Machine-learning estimates, not calculations

Compound	Symmetry	Case	Method	Remark	Result
zinc-blende InP	-	nearest-neighbour configuration of a vacancy on the In sublattice and Ni at an interstitial site	ML-HSE06	-	binding energy for all-neutral constituents 1.79 eV
zinc-blende ZnS	-	Ag interstitial in charge state +2	ML-estimated r2SCAN	-	migration barrier 0.44 eV
AlN	P63mc	Lu_Al–V_Al complex carrying total charge -3, wurtzite	estimated HSE06	-	rate-limiting migration barrier 2.86 eV
bulk 2H-WSe2	-	As_Se-P_Se complex	estimated HSE06	-	binding energy (positive if they attract) (As_Se(-1) + P_Se(-1) → As_Se–P_Se(-2)) -0.27 eV
α-quartz SiO2	-	H(i)^-1	ML-HSE06	-	rate-limiting migration barrier 0.73 eV
rutile SnO2	-	Cl on O's site next to interstitial K	ML-HSE06	-	binding energy for all-neutral constituents -0.27 eV
bixbyite In2O3	-	Zn in place of one In atom paired with a Be_i interstitial	ML-predicted HSE06	-	binding energy in the neutral charge state 3.25 eV
wurtzite GaN	-	niobium replacing a gallium atom beside barium on the gallium site	ML-predicted HSE06	shallow levels aren't counted	+2/+1 thermodynamic level below the CBM 2.93 eV